MoO<sub>7</sub> (Im-3m), O diffusion via vacancies, path: the easiest by ML-r2SCAN on a learned potential's paths -> diffusion barrier 0.57 eV